CaTi4O8 in P-1
functional: ML-r²SCAN+U
estimated Eg^dir: 1.02 eV

NiPuO6 in C2
functional: ML-HSE06 hybrid DFT
estimated Eg^dir: 2.50 eV